Estimates, from a fitted model

For each compound: ML-estimated melting temperature [K]; ML-estimated Debye temperature Θ_D [K]
Ba3Si3Bi4Se15, 1183 180
MgLi2Br4, 772 230
Co3Sc2Se2, 1517 350
MnO4, 322 240
Ti7Co6, 1645 400
AlS, 1374 320
AuV, 1684 280
K2GeV6O18, 1083 370
K10BrN3, 772 190
Re4SiNi2O18, 1164 330
HfLi8O6, 1602 650
InSmRb2KF9, 1176 260
Rb8CeO6, 1096 220
I2O7, 465 270
SnS1.9Se0.1, 1006 230
Pr2Si, 1607 230
LuCe2S2I2Br3, 1279 170
W5Mo3Cd3Rb2O25, 1378 310
NiLuB2, 1932 500
H4I2NCl3, 314 140
SbSe, 886 190
Zn3Sr2I10, 742 120
SbTe (space group #194), 838 170
Na3HoF6, 1178 370